Values estimated by a neural network for known or invented materials (not simulated directly).

## PtGe23N32 [#166], (11-20) facet, from the bulk band edges
ML-HSE06 hybrid DFT results
ionization energy: 6.44 eV

## LaEr2Al3Zn3Si6 [#82]
ML-r2SCAN meta-GGA results
remark: 4f levels left out
predicted band gap: 0.00 eV

## a-Si16As19Te65
ML-r2SCAN+rVV10 results
remark: a learned potential made the glass
density: 4.94 g/cm³

## Ta(110)/Ti-terminated CaTiO3(010) interface
ML-r2SCAN+rVV10 results
remark: this method failed a lab check
work of separation: 2.58 J/m²

## Li3Ti4Ir4CuSi4 [#215]
ML-HSE06 hybrid DFT results
predicted band gap: 1.41 eV

## Y2AuAl3 [#25]
ML-r2SCAN meta-GGA results
plasma frequency: 4.31 eV

## amorphous 34.2Ta2O5·65.8WO3
ML-r2SCAN with HSE06's shift results
remark: a learned potential made the glass; this method failed a lab check
predicted Tauc gap: 4.10 eV

## Mn6SiPo4 [#139], (114) facet
ML-r2SCAN+rVV10 results
surface energy: 0.43 J/m²

## ZrSiSe–1L SnSe interface
ML-r2SCAN+rVV10 results
unrelaxed work of separation: 0.38 J/m²

## CaMnSe2 [#115]
ML-PBEsol+U results
static dielectric constant: 7.6

## Li12CaZr3TiC3N12 [#148], (0001) facet, from the bulk band edges
ML-r2SCAN meta-GGA results
ionization energy: 2.69 eV

## Ta3Ni [Pm-3n]
ML-DFT (PBEsol) results
shear modulus: 93 GPa

## Y3O2 [P-3m1], (01-12) surface
ML-r2SCAN meta-GGA results
work function: 2.59 eV

## B2TeO6 [#14]
ML-r2SCAN meta-GGA results
electron effective mass: 0.97 electron masses

## InSn3GePd4Au [P4mm], (110) surface
ML-r2SCAN meta-GGA results
work function: 4.45 eV

## Mg2InPd6 [#12]
ML-r2SCAN meta-GGA results
formation energy: -0.53 eV per atom